Rough figures, taken from calculations and perturbed at random

Crystal; Space group; System; Method; Result
ferroelectric orthorhombic HfO2; -; first-neighbour pair formed by the N_O substitutional defect and a single N atom replacing O; approximate HSE06; location of ε(+1/-2) above the valence band edge 3.49 eV
wurtzite GaN; P63mc; vacancy left by a missing N atom immediately neighbouring Li at a site normally held by Ga; approximate HSE06; transition level above valence band (+1/-1) 0.95 eV